Machine-learning estimates, not calculations

Q: What does estimated HSE06 hybrid DFT give for the N-Hf pair (N(i)–Hf(i)) in monoclinic HfO2 (space group P21/c) (remark: shallow levels aren't counted)?
A: The ε(3+/1+) − Ev is 2.91 eV.

Q: What does ML-predicted HSE06 hybrid DFT give for the S-Pd pair (S(Si)–Pd(C)) in 4H-SiC (remark: shallow levels aren't counted)?
A: The ε(1−/2−) − Ev is 3.09 eV.